- Hf-Pd-In-Bi compound Hf₂Pd₂InBi in I4̄2d: ML-DFT-r2SCAN elastic stiffness C13 92 GPa
- PtSbS in Pmn2₁: ML-DFT-r2SCAN elastic stiffness C13 83 GPa
- Ta-Pd compound Ta₃Pd₂ in P2₁/m: ML-DFT-r2SCAN elastic stiffness C13 159 GPa
- Zn-Ru-Al compound Zn₃RuAl₄ in P4/mmm: ML-DFT-r2SCAN elastic stiffness C13 101 GPa
- SrNa2HfF8 in I-42m: ML-DFT-r2SCAN elastic stiffness C13 39 GPa
- Al₃Cu₂BH₈S₄O₂₄ in P2₁: ML-DFT-r2SCAN elastic stiffness C13 35 GPa
- La₄SnSe₃ (lanthanum tin selenide) in I4/mmm: ML-r2SCAN+rVV10 elastic stiffness C13 25 GPa
- Sr2Sc2Ge2O in I4/mmm: ML-DFT-r2SCAN elastic stiffness C13 26 GPa
- Bi₄SbTe₃P₄ in R3: ML-r2SCAN+rVV10 elastic stiffness C13 21 GPa
- Sr₄Mg₈Zn₂In₂Ir in R3m: ML-DFT-r2SCAN elastic stiffness C13 21 GPa
- Ti₂Fe₂CoRhZn₂ in C2/c: ML-DFT-r2SCAN elastic stiffness C13 108 GPa
- Sr-Rh-Pt compound Sr₄RhPt₂ in C2/m: ML-DFT-r2SCAN elastic stiffness C13 29 GPa
- Ca₇Sc₈BeAg₈Te₂₄ in P2₁/m: ML-r2SCAN+rVV10 elastic stiffness C13 32 GPa
- Al₂In₂Si (aluminum indium silicide) in Cmm2: ML-DFT-r2SCAN elastic stiffness C13 46 GPa
- Ga-Pd-Pt-Sn compound Ga₂PdPtSn₄ in Amm2: ML-DFT-r2SCAN elastic stiffness C13 63 GPa
- RbCa₄(AlTe₃)₃ in Ama2: ML-DFT-r2SCAN elastic stiffness C13 18 GPa
- Ba-Eu-Rh compound Ba₃Eu₄Rh₄ in Immm: ML-DFT-r2SCAN elastic stiffness C13 28 GPa
- Sc₃PtC (scandium platinum carbide) in Imma: ML-DFT-r2SCAN elastic stiffness C13 86 GPa
- TbRuSi (terbium ruthenium silicide) in Pnma: ML-DFT-r2SCAN elastic stiffness C13 98 GPa
- Ca-Pd-Au-In compound Ca₂PdAuIn₄ in Amm2: ML-DFT-r2SCAN elastic stiffness C13 36 GPa
- CaAuMg2Ga2 in P-3m1: ML-DFT-r2SCAN elastic stiffness C13 28 GPa
- U4Ga2CoPt3 in P3m1: ML-DFT-r2SCAN elastic stiffness C13 91 GPa
- Ca₂BiN₂F in Pnma: ML-DFT-r2SCAN elastic stiffness C13 34 GPa
- Y-Co-Zn compound YCo₄Zn₃ in R3̄m: ML-DFT-r2SCAN elastic stiffness C13 61 GPa